Values estimated by a neural network for materials that may not exist

[ML-r2SCAN+rVV10] amorphous As24Te58Se18 (remark: a learned potential made the glass): mass density ρ_m = 5.30 g/cm^3
[ML-DFT-r2SCAN] crystalline Re3W/amorphous ZrO2, interfacial oxygen 2 nm⁻² (remark: a learned potential made the glass): W_sep (unrelaxed) = 2.62 J/m²
[ML-r2SCAN+rVV10] bilayer of MoZnTeO6 (remark: this method failed a lab check): work of adhesion = 0.539 J/m²
[ML-DFT-r2SCAN] La2Co3RuP4 in P-4m2: predicted bandgap = 0.00 eV
[ML-r2SCAN with HSE06 band edges] Y2Au on a GaN(10-10) substrate (remark: this method failed a lab check): Φ_Bn = 0.94 eV
[ML-r2SCAN with HSE06 band edges] La2Ni3 on an InGaAs2(110) substrate (remark: this method failed a lab check): Φ_Bn = -0.13 eV
[ML-DFT-r2SCAN] Al–La–Ti–O glass (22 at.% Al, 9.2 at.% La, 7.3 at.% Ti and 61.5 at.% O) (remark: a learned potential made the glass): zero-frequency dielectric constant = 15.3
[ML-PBE0] K2SrCu(NO2)6 in Fmmm: predicted bandgap = 3.67 eV
[ML-r2SCAN+rVV10] Pb6Y2HfSn2Te13 in P-1, (001) surface: surface energy σ = 0.31 J/m²
[an ML model of a learned potential] Li–Si–Y–O glass (34.1 at.% Li, 13.7 at.% Si, 3.1 at.% Y and 49.1 at.% O): ρ_mass = 2.95 g/cm^3
[ML-DFT-r2SCAN] TaB3(100) in C2/m: surface energy σ = 2.49 J/m²
[ML-r2SCAN+rVV10 with HSE06 band edges] cubic V(110) contact to tetragonal ZnSb2O6(100) (remark: this method failed a lab check): Φ_Bn = -0.61 eV
[ML-r2SCAN+rVV10] CaGdMg2Ag in Fm-3m, (110) surface: work function φ = 3.36 eV
[ML-r2SCAN+rVV10 with HSE06 band edges] Ir(111) on a ZnGa2O4(001) substrate: Φ_Bn = 1.54 eV
[ML-DFT-r2SCAN] BaCa3Zn2 in C2/m: ΔH_f = -0.12 eV/atom
[ML-DFT-HSE06] Rb2Bi(IO3)6 in R-3: predicted bandgap = 0.21 eV
[ML-r2SCAN+rVV10] bilayer of ScSe3 (remark: this method failed a lab check): work of adhesion = 0.380 J/m²
[ML-r2SCAN0] Ba2Ge3O8 in C2/m: static dielectric constant κ = 12.3
[ML-DFT-r2SCAN] Cs2As2Se7 in C2/c: κ_L (avg., isotopically pure, 300 K, r2SCAN-BTE) = 0.33 W m⁻¹ K⁻¹
[ML-DFT-r2SCAN] CsFe2Te2 in Cmmm (remark: without LO-TO splitting): highest Γ-point phonon frequency = 234 cm⁻¹
[ML-DD-RSH-CAM] Sb2Te2S in R-3m, H_i center (remark: further charges may be stable): trap level E_t − E_v (+/0) = 0.36 eV
[ML-GW (G₀W₀@r2SCAN)] Na2Ti6O13 in C2/m: predicted bandgap = 4.96 eV
[ML-DFT-r2SCAN] Ag3In on a ZnO(000-1) substrate: specific interfacial energy = 0.80 J/m²
[ML-r2SCAN+rVV10 with HSE06 band edges] Pmn21 Cu2MgSiSe4(010) on P21/c As2S3(010): ΔE_v (Cu2MgSiSe4 relative to As2S3) = 0.94 eV